# ML estimates for materials that may not exist (not simulated directly)

| Formula | Symmetry | Case | Theory | Total energy change on exchanging the positions of two nearby atoms [eV] |
|---|---|---|---|---|
| rhombohedral Dy1 Ga3 | R3̄m | Ga_Dy–Dy_Ga double antisite, charge: 0 | ML-r2SCAN | 2.79 |
| Nb3VO10 | C2/c | Nb and V on each other's sites, charge: 0 | ML-r2SCAN | 0.89 |
| monoclinic C5 Nb4 Ta2 | C2/m | Ta_Nb–Nb_Ta double antisite, charge: 0 | ML-r2SCAN | 0.05 |
| C14H15N5O4 | P-1 | N and C on each other's sites, charge: 0 | ML-r2SCAN | 0.39 |